These calculated values have been blurred a little, so none is exact

diamond-cubic silicon [Fd-3m], S diffusing interstitially, net charge 0
functional: approximate r2SCAN meta-GGA
3D migration barrier: 1.3 eV

InGaZnO4 [P2/m], Al on Zn's site next to a vacancy of Ga, an ordered alloy
functional: approximate HSE06 hybrid DFT
remark: Al_Zn–v_Ga(-2) can rearrange into a lower defect; Al_Zn–v_Ga can rearrange into a lower defect; v_Ga can rearrange into a lower defect
association energy for (Al_Zn-V_Ga)′′ formed from Al_Zn^{•} + V_Ga′′′ (positive = bound): 1.51 eV

zinc-blende InP [F-43m], vacancy of In next to a vacancy of P
functional: approximate HSE06 hybrid DFT
donor ionization energy (+1/0): 0.88 eV

2H-aluminum nitride, (Mg_Al–Zr_Al) defect complex
functional: approximate HSE06 hybrid DFT
association energy for neutral pair from neutral constituents (positive = bound): 4.55 eV